{"formula": "trigonal Fe2Si (diiron silicide)", "sg": "P-3m1, No. 164", "case": "(21-32) facet", "xc": "ML-r2SCAN", "tensile surface stress τ averaged over in-plane directions [N/m]": 1.33}
{"formula": "monoclinic Hf2Y5", "sg": "C2/c, No. 15", "case": "(001) facet", "xc": "ML-r2SCAN", "tensile surface stress τ averaged over in-plane directions [N/m]": 0.86}
{"formula": "Hf(CO3)2", "sg": "P21/c", "case": "(001) surface", "xc": "ML-r2SCAN", "tensile surface stress τ averaged over in-plane directions [N/m]": 0.53}
{"formula": "cubic Rh3V", "sg": "Pm-3m, No. 221", "case": "(110) facet", "xc": "ML-r2SCAN", "tensile surface stress τ averaged over in-plane directions [N/m]": 1.41}
{"formula": "ScRu2P2", "sg": "I4/mmm", "case": "(001) surface", "xc": "ML-r2SCAN", "tensile surface stress τ averaged over in-plane directions [N/m]": 0.71}
{"formula": "HCdF3", "sg": "Pm-3m", "case": "(210) surface", "xc": "ML-r2SCAN", "tensile surface stress τ averaged over in-plane directions [N/m]": 0.53}
{"formula": "cubic Ba3Ti3O", "sg": "Fd-3m, No. 227", "case": "(100) facet", "xc": "ML-r2SCAN", "tensile surface stress τ averaged over in-plane directions [N/m]": 0.55}
{"formula": "tetragonal Ag2CuBa8", "sg": "P4_1, No. 76", "case": "(113) facet", "xc": "ML-r2SCAN", "tensile surface stress τ averaged over in-plane directions [N/m]": 0.12}
{"formula": "LuMg2FeMo2O12", "sg": "P-1", "case": "(100) surface", "xc": "ML-r²SCAN+U", "tensile surface stress τ averaged over in-plane directions [N/m]": 0.59}
{"formula": "tetragonal ScInLa2", "sg": "P4/mmm, No. 123", "case": "(100) facet", "xc": "ML-r2SCAN", "tensile surface stress τ averaged over in-plane directions [N/m]": 0.85}
{"formula": "hexagonal Sr5P3H", "sg": "P6_3/mcm, No. 193", "case": "(10-10) facet", "xc": "ML-r²SCAN+rVV10", "tensile surface stress τ averaged over in-plane directions [N/m]": -0.07}
{"formula": "hexagonal HgSe (mercuric selenide)", "sg": "P6_3mc, No. 186", "case": "(21-30) facet", "xc": "ML-r²SCAN+rVV10", "tensile surface stress τ averaged over in-plane directions [N/m]": 0.29}
{"formula": "triclinic Hg3Sn2Li4P6", "sg": "P1, No. 1", "case": "(01-1) facet", "xc": "ML-r2SCAN", "tensile surface stress τ averaged over in-plane directions [N/m]": 0.30}
{"formula": "tetragonal Ni7Fe", "sg": "I4/mmm, No. 139", "case": "(001) facet", "xc": "ML-r2SCAN", "tensile surface stress τ averaged over in-plane directions [N/m]": 1.84}
{"formula": "YPd4Au2", "sg": "I4/mmm", "case": "(110) surface", "xc": "ML-r2SCAN", "tensile surface stress τ averaged over in-plane directions [N/m]": 1.57}
{"formula": "hexagonal AuCu5", "sg": "P-62m, No. 189", "case": "(11-21) facet", "xc": "ML-r2SCAN", "tensile surface stress τ averaged over in-plane directions [N/m]": 1.85}
{"formula": "tetragonal Pb4Ru4Sc", "sg": "I4_1/acd, No. 142", "case": "(001) facet", "xc": "ML-r2SCAN", "tensile surface stress τ averaged over in-plane directions [N/m]": 0.67}
{"formula": "monoclinic Sm2C3N6", "sg": "C2/m, No. 12", "case": "(001) facet", "xc": "ML-r2SCAN", "tensile surface stress τ averaged over in-plane directions [N/m]": 1.54}
{"formula": "orthorhombic UY2Si3", "sg": "Cmcm, No. 63", "case": "(001) facet", "xc": "ML-r2SCAN", "tensile surface stress τ averaged over in-plane directions [N/m]": 1.29}
{"formula": "cubic VO (vanadium monoxide)", "sg": "Pm-3m, No. 221", "case": "(111) facet", "xc": "ML-r2SCAN", "tensile surface stress τ averaged over in-plane directions [N/m]": 0.21}
{"formula": "rhombohedral LaGe2 (lanthanum digermanide)", "sg": "R-3m, No. 166", "case": "(10-14) facet", "xc": "ML-r2SCAN", "tensile surface stress τ averaged over in-plane directions [N/m]": 1.27}
{"formula": "orthorhombic AlV4C2", "sg": "Cmcm, No. 63", "case": "(010) facet", "xc": "ML-r2SCAN", "tensile surface stress τ averaged over in-plane directions [N/m]": 1.28}
{"formula": "monoclinic ScBa2SbO6", "sg": "C2/m, No. 12", "case": "(001) facet", "xc": "ML-r2SCAN", "tensile surface stress τ averaged over in-plane directions [N/m]": -0.07}
{"formula": "orthorhombic Rh2Nb", "sg": "Immm, No. 71", "case": "(011) facet", "xc": "ML-r2SCAN", "tensile surface stress τ averaged over in-plane directions [N/m]": 2.65}